Surrogate-model predictions

We ran estimated r²SCAN+rVV10 on the CsCl-type LiTl(110)/cubic OsSi(100) interface (remark: this method failed a lab check: work of separation) and found that its W_sep is 2.38 J m-2. When the face-centered cubic Ag(111)/trigonal Sm2O2S(0001) interface is calculated with estimated r²SCAN+rVV10 (remark: this method failed a lab check: work of separation), the W_sep is 0.65 J m-2. When the pyrite-type PdAs2(100)/rock-salt MgO(100) interface is calculated with estimated r²SCAN+rVV10 (remark: this method failed a lab check: work of separation), the W_sep is 0.57 J m-2. When Ba(110) on VN(110) (rock salt structure) is calculated with estimated r²SCAN+rVV10 (remark: this method has passed no lab check, and failed one on pairs that react), the W_sep is 2.27 J m-2.